ML-r²SCAN gives BaAg2TiO4 (P-1, #2) a birefringence Δn of 0.07.
ML-HSE06 predicts that Sr6Cd3BAsN6 (Cmmm, #65) has a birefringence Δn of 0.19.
ML-r²SCAN gives Sn(SeO3)2 (P21/c) a birefringence Δn of 0.13.
ML-HSE06 gives InOCl (Pmmn, #59) a birefringence Δn of 0.14.
ML-HSE06 gives InCrO4 (I4122) a birefringence Δn of 0.15.
ML-HSE06 predicts that SrNb2O3(PO4)2 (C2/c, #15) has a birefringence Δn of 0.08.
ML-HSE06, of the electrons alone, at long wavelengths gives K2PdO3 (Cmcm) a birefringence Δn of 0.69.
ML-HSE06 gives Mg5Ti6Pb4F50 (P1, #1) a birefringence Δn of 0.02.
ML-r2SCAN, of the electrons alone, at long wavelengths gives Cu4SiAu2S11 (C2) a birefringence Δn of 0.50.
ML-r²SCAN predicts that CaSe2O7 (R-3c, #167) has a birefringence Δn of 0.01.
ML-HSE06 gives RbKCuF4 (Cmcm, #63) a birefringence Δn of 0.02.
ML-r2SCANh, of the electrons alone, at long wavelengths gives ZnCo3Fe8O16 (P1, #1) a birefringence Δn of 0.03.